Surrogate-model predictions

## film of Ta₂N(112̄1̄) on Bi₂O₂Te(112)
ML-estimated r2SCAN+rVV10 results
remark: this method failed a lab check: work of separation
work of separation: 2.18 J/m²